# Learned estimates of DFT results for known or invented materials

Zn3MoAl4 (space group P4/mmm, tetragonal) by ML-DFT (r2SCAN) => Drude plasma frequency 4.37 eV
GaBa2N (space group Pnma, orthorhombic) by ML-DFT (r2SCAN) => Drude plasma frequency 1.61 eV
IrRhTiMg (space group F-43m, cubic) by ML-DFT (r2SCAN) => Drude plasma frequency 1.82 eV
CaPd2Al9 (space group I41/amd) by ML-DFT (r2SCAN) => Drude plasma frequency 3.52 eV